crystal	space group	theory	surface energy [J/m²]
(10$\bar{1}$0) AgAuCr$_{2}$Se$_{4}$ surface	P$\bar{6}$m2, hexagonal	ML-r2SCAN+rVV10	0.66